At the ML-r²SCAN level, amorphous Ti73La27 oxide (remark: a learned potential made the glass) shows a static dielectric constant of 29.